film of crystalline Ti3Ag on amorphous Al2O3, with 4.5 interfacial O atoms per nm²
functional: ML-r2SCAN
remark: a learned potential made the glass
unrelaxed work of separation: 2.79 J m-2

InGa2 in P6/mmm
functional: ML-r2SCAN
intrinsic resistivity at 300 K: 10.3 μΩ cm

K2PbSnI2Cl4 in P2_1/c, arsenic dopant on a chlorine site (As_Cl)
functional: an ML model of the study of a defect (r²SCAN+rVV10, against HSE06's band edges, with one trapped carrier's self-interaction removed)
remark: further charges may be stable
E_f(defect) at E_F = (E_V + E_C)/2 for the most favorable chemical potentials: 1.31 eV

a-AsS (atomic ratio As:S = 19:81)
functional: ML-r2SCAN
remark: a learned potential made the glass
static k value: 6.09

a-Al–Y–B–O (23.2 at.% Al, 10.4 at.% Y, 6.4 at.% B and 60 at.% O)
functional: ML-r2SCAN
remark: a learned potential made the glass
static k value: 10.3

a-Ta–Ti–Si–O (23.3 at.% Ta, 4.1 at.% Ti, 2.1 at.% Si and 70.5 at.% O)
functional: ML-r²SCAN with HSE06's shift
remark: a learned potential made the glass; this method failed a lab check
predicted optical gap E_opt from Tauc extrapolation: 4.52 eV

a-Hf–Nb–Ta–Ti–O (11.7 at.% Hf, 8.7 at.% Nb, 5.9 at.% Ta, 4.6 at.% Ti and 69.1 at.% O)
functional: ML-r²SCAN+rVV10
remark: a learned potential made the glass
formation energy: -3.26 eV/atom

SrSc2Te4 in Cmcm
functional: ML-r²SCAN+rVV10
shear modulus: 24.2 GPa